Surrogate-model predictions for known or invented materials (not first-principles results)

compound	space group	case	method	remark	result
Hg<sub>8</sub>Zn<sub>7</sub>NiO<sub>16</sub>	C2/m	T = 300 K	ML-DFT-r2SCAN	-	C<sub>v</sub>-weighted anharmonic phonon linewidth as % of frequency 3.28
Th2NiAl3	P63/mmc	-	ML-DFT-r2SCAN	-	ε<sub>2</sub>^inter(3 eV) 15.3
Ca<sub>2</sub>V<sub>3</sub>Ga<sub>9</sub>	Cmcm	-	ML-DFT-r2SCAN	-	N(E<sub>F</sub>) 0.286 per eV per atom
Cs2MnCl4F2	C2/m	-	ML-r2SCAN + spin-orbit coupling	-	spin splitting of the valence band 0.00 meV
RbNbOBr<sub>4</sub>	C2	-	ML-r2SCAN+rVV10	-	energy separation to the next conduction band 0.83 eV
La2CuS4	P21/c	-	ML-DFT-HSE06	-	electronic contribution to the polarizability 24.4 Å³ per formula unit
Na<sub>2</sub>Ni<sub>23</sub>O<sub>24</sub>	P2/m	-	ML-r2SCANh	-	energy of the lowest non-ferromagnetic order relative to the ferromagnetic state -120 meV per magnetic atom
Al3Sn2F17	C2/c	-	ML-DFT-r2SCAN	-	elastic stiffness constant C<sub>13</sub> 32 GPa
Th<sub>3</sub>Zr<sub>3</sub>GeAu<sub>12</sub>Se	R-3m	-	ML-DFT-r2SCAN	-	Young's modulus of elasticity 94 GPa
Sr<sub>2</sub>Ga<sub>3</sub>Si	Pmm2	-	ML-DFT-r2SCAN	-	dip reflectivity R<sub>dip</sub> 37.6 %
NaAlSiO<sub>4</sub>	P6<sub>3</sub>	-	ML-DFT-r2SCAN	-	energy separation to the next conduction band 1.90 eV
NaSn<sub>3</sub>SbSe<sub>5</sub>	R3m	-	ML-DFT-HSE06	-	estimated lowest direct bandgap including spin-orbit interaction 0.45 eV
CsSc(SeO<sub>3</sub>)<sub>2</sub>	P1	-	ML-r2SCAN+rVV10	-	energy separation ΔE to the next valence band 0.245 eV
LiAuThS<sub>3</sub>	Cmcm	-	ML-DFT-r2SCAN	-	non-SOC r2SCAN band gap 2.23 eV
ordered Ba<sub>3</sub>NaTaSe<sub>4.5</sub>S<sub>1.5</sub>	P1	-	ML-DFT-r2SCAN	-	zero-point vibrational energy 24.1 meV/atom
MnSnF6	C2/c	-	ML-r2SCAN+U shifted to the HSE06 gap	-	absorption threshold for vertical transitions at α = 10 μm⁻¹ 6.24 eV
GdSc<sub>2</sub>GaO	P4/mmm	-	ML-DFT-r2SCAN	-	figure of merit ρλ along the optimal transport axis 15.8 ×10⁻¹⁶ Ω m²
LaHf<sub>4</sub>	I4/mmm	-	ML-DFT-r2SCAN	-	mean sound speed 2.07 km/s
Ti<sub>2</sub>Ni<sub>2</sub>AlAs	I-42d	-	ML-r2SCAN shifted to the HSE06 gap	-	RI at 589 nm (polarization ⊥ c) 4.76
RbMgAlBr<sub>6</sub>	P-31c	-	ML-r2SCAN + spin-orbit coupling	-	r2SCAN band gap with spin-orbit coupling 4.46 eV
Ba<sub>3</sub>YScS<sub>6</sub>	P2<sub>1</sub>2<sub>1</sub>2<sub>1</sub>	-	ML-r2SCAN + spin-orbit coupling	-	spin splitting of the conduction band 0.0 meV
NaP	P2<sub>1</sub>2<sub>1</sub>2<sub>1</sub>	P-site Si (Si<sub>P</sub>), optimal growth conditions for forming the defect	ML-r2SCAN with HSE06 band edges	further charges may be stable	formation energy E<sub>f</sub> of the defect with charge 0 for a Fermi level at the top of the valence band 1.55 eV
K<sub>2</sub>NbCl<sub>7</sub>	P2<sub>1</sub>/c	-	ML-DFT-r2SCAN	-	estimated direct-gap volume deformation potential a<sub>V</sub> 0.63 eV
LaFeNi<sub>3</sub>Al	Cmmm	-	ML-DFT-r2SCAN	-	highest plasma frequency ω<sub>p</sub> in any direction 3.51 eV